Estimates for ideal, clean interfaces

Immm Nb3B4(001) deposited on R-3m RbPrSe2(0001) / ML-predicted r2SCAN+rVV10 (remark: this method failed a lab check: work of separation) / work of separation: 0.41 J/m^2